Machine-learning estimates, not calculations

At the ML-predicted hybrid DFT (HSE06) level, an As–S defect pair (As_N–S_N) in c-BN shows a binding energy E_b ((As_N-S_N)^{+2} from As_N^{+1} + S_N^{+1}, positive if bound) of -0.68 eV.